Predictions of a model fitted to DFT for possibly hypothetical materials.

According to ML-DFT (r2SCAN), Y2Ga8PdPt (space group #63) has an estimated VBM–CBM gap of 0.00 eV.